delafossite-type PtCoO2(01−12)–CuAu(101) interface by ML-r2SCAN+rVV10 => spacing 1.92 Å
Cs3TaIn2Te3S4 in R3m by ML-r2SCAN+rVV10 => distance to the next conduction band 0.19 eV